About these data: all values are estimated by a machine-learned model of the named method and are neither calculated nor measured. Some random noise has been added.

For the potassium(110)/Ti-terminated Ti2AlN(0001) (211 MAX structure) stack with Si at a dose of 1.1e15 cm^-2 between the layers (remark: not checked against measurements), the relaxed work of adhesion at the ML-r2SCAN level of theory is 1.16 J/m^2.
At the ML-r2SCAN+rVV10 level, the work of separation (relaxed, with the impurity staying on whichever surface gives the lower energy) for an interface holding 3.4 atoms/nm² of C between molybdenum(110) and Ru-terminated ruthenium monosilicide (111) (caesium chloride structure) (remark: this method has passed no lab check, and failed one on pairs that react) is 3.9 J/m^2.
Within the ML-r2SCAN+rVV10 approximation, the work of separation for an overlayer of copper(111) on tin dioxide (101) (rutile structure) with S at 8.6 atoms per nm² at the buried interface (remark: this method failed a lab check: a work of adhesion's change between two substrates) takes the value about 0.9 J/m^2.
With ML-r2SCAN, the impurity-modified work of separation for niobium carbide (001) (rock salt structure) covered first with C at 6.4 atoms per nm² and then with tin(100) (remark: not checked against measurements) is 1.01 J/m^2.
Evaluating the relaxed separation energy per unit area for ruthenium(0001) on BaO-terminated barium stannate (001) (cubic perovskite structure) with 1/2 ML of Mg where the two meet (remark: this method failed a lab check: a work of adhesion's change between two substrates) with ML-r2SCAN+rVV10 gives 1.36 J/m^2.
Property: relaxed work of separation (cost per unit area of detaching the film, with the impurity on the more favourable face); system: the molybdenum(110)/scandium diboride (10-11) (aluminium diboride structure) boundary decorated with O at 7.2 atoms per nm² (remark: not checked against measurements); ML-r2SCAN value: about 1.74 J/m^2.
For the relaxed work of separation for a layer of niobium(110) on a substrate of hafnium oxide (101) (tetragonal zirconia structure) with Cl at an areal density of 4.5 nm^-2 sandwiched between them (remark: this method failed a lab check: a work of adhesion's change between two substrates), the ML-r2SCAN+rVV10 value is 0.6 J/m^2.
The ML-r2SCAN+rVV10 result for the impurity-modified work of separation of silver(111) bonded to lanthanum oxybromide (001) (matlockite structure) with O at a coverage of 0.92 ML in between (remark: this method failed a lab check: a work of adhesion's change between two substrates) is 0.2 J/m^2.
Q: What is the ML-r2SCAN relaxed separation energy per unit area for Cu3Au(111)/magnesium oxide (001) (rock salt structure) with 9.8e14 Ti atoms per square centimetre between film and substrate (remark: not checked against measurements)? A: 1.6 J/m^2.
